# Output of a DFT surrogate

MgGa$_4$S$_7$ [C2/c, monoclinic], (2 2 -1) facet, from the bulk band edges | ML-HSE06 hybrid DFT | ionization potential 7.08 eV
non-crystalline Si$_{0.69}$Sc$_{0.31}$O$_{1.845}$ | an ML model of a learned potential | density 2.58 g/cm³
CdGaSbCl8 [P42/m] | ML-GW (G₀W₀@r2SCAN) | estimated band gap 5.38 eV
SrNi$_2$(AsO$_4$)$_2$ [P-1, triclinic], (0 1 -1) facet | ML-r2SCAN+U | ionization potential 7.02 eV
Lu6Ag7Zn16 [Fm-3m], (111) surface | ML-DFT (PBEsol) | surface energy 1.33 J/m²
Pt(001) on an AlPO$_4$(10−12) substrate | ML-r2SCAN+rVV10 (remark: this method failed a lab check) | work of separation 0.68 J/m²
Ge/SiGe (12.5% Ge) heterojunction on Si$_{0.9375}$Sn$_{0.0625}$(110) | ML-HSE06 + SOC (remark: this method failed a lab check) | hole barrier from the first layer into the second 0.86 eV
Ba$_3$SrMg$_2$Ge$_4$O$_{14}$ [Cm, monoclinic] | ML-r2SCAN meta-GGA | electronic permittivity 3.09
PtSn$_4$–Si(111) interface | ML-r2SCAN meta-GGA | interface energy 0.58 J/m²
Fe$_3$CoMg$_4$ [P4/mmm, tetragonal] | ML-r2SCAN meta-GGA | estimated band gap 0.00 eV
Y$_3$Mg$_3$Cu$_2$Rh [Immm, orthorhombic] | ML-r2SCAN meta-GGA | plasma frequency 3.57 eV
non-crystalline Ge$_{0.65}$Bi$_{0.35}$O$_{1.825}$ | ML-r2SCAN meta-GGA (remark: a learned potential made the glass) | static dielectric constant 12.6